Rough figures, taken from calculations and perturbed at random.

Note on cubic BaS(100)/tetragonal HgCdTe2(001) [zincblende (100)]: conduction offset (film less substrate) with approximate r2SCAN+rVV10 with HSE06 band edges is about 1.16 eV.
Using approximate r2SCAN+rVV10 with HSE06 band edges, we find that the conduction offset (film less substrate) for tetragonal Ga2Te5(101)/monoclinic Cu2SiSe3(010) is -0.42 eV.
This section concerns orthorhombic GeAsSe(001)/SiO2(110) [I-42d], whose conduction offset (film less substrate) in approximate r2SCAN+rVV10 with HSE06 band edges is -2.81 eV.
Property: conduction offset (film less substrate); system: hexagonal BeO(10-10)/orthorhombic AlGaN2(010) [wurtzite (10-10)]; approximate r2SCAN+rVV10 with HSE06 band edges value: about 3.8 eV.
In the case of cubic LaAlO3(110)/cubic Bi4Si3O12(110), the conduction offset (film less substrate) from approximate r2SCAN+rVV10 with HSE06 band edges is about 0.60 eV.
System: Fm-3m HfO2(111) on Fdd2 Ba3P4(100); functional: approximate r2SCAN+rVV10 with HSE06 band edges; conduction offset (film less substrate): 0.19 eV.
For the conduction offset (film less substrate) for double perovskite Ca3WO6(010)/marcasite-type OsSb2(110), the approximate r2SCAN+rVV10 with HSE06 band edges value is about 0.3 eV.
For tetragonal Ba2OTe(001)/hexagonal MoTe2(0001), the approximate r2SCAN+rVV10 with HSE06 band edges conduction offset (film less substrate) is 1.49 eV.
For the conduction offset (film less substrate) for perovskite YScO3(100)/tetragonal CuAlSe2(110), the approximate r2SCAN+rVV10 with HSE06 band edges value is about 1.1 eV.
Method: approximate r2SCAN+rVV10 with HSE06 band edges; property: conduction offset (film less substrate); structure: monoclinic TiS3(001)/tetragonal MgF2(100); value: about -2.44 eV.
